Machine-learning estimates for materials that may not exist:

Q: What does ML-DFT (r2SCAN) give for RbCd(CO$_{3}$)F (space group P$\bar{6}$m2, No. 187)?
A: The stiffness coefficient c$_{44}$ is 17.4 GPa.

Q: What does ML-DFT (r2SCAN) give for YSc$_{5}$Zn$_{6}$ (space group Immm, No. 71)?
A: The volume-specific absorption cross-section σ$_{abs}$/V of a small sphere in H₂O (700–1350 nm) is 6.48 μm²/μm³.